Neural-network predictions for possibly hypothetical materials (not first-principles results):

ML-r²SCAN gives Rh7Ir4Pt (space group P-1) an interband ε2 (3 eV) of 15.9.
ML-r²SCAN gives Ta9Zn4Ga2Ag3 (space group Pm) an interband ε2 (3 eV) of 15.9.
ML-r²SCAN predicts that hafnium digermanide (HfGe2) (space group Fddd) has an interband ε2 (3 eV) of 19.5.
ML-r²SCAN gives Sc4Ir3In16 (space group P4/mmm) an interband ε2 (3 eV) of 17.5.
ML-r²SCAN predicts that Ba6Al8In18Ni9Ag10 (space group P-62m) has an interband ε2 (3 eV) of 13.2.
ML-r²SCAN gives ZrIrIn (space group P-62m) an interband ε2 (3 eV) of 19.3.
ML-r²SCAN+rVV10 gives La2Y34Bi9Sb15 (space group P-62m) an interband ε2 (3 eV) of 11.8.
ML-r²SCAN predicts that Dy12Nb15InGa2 (space group I4/mmm) has an interband ε2 (3 eV) of 15.1.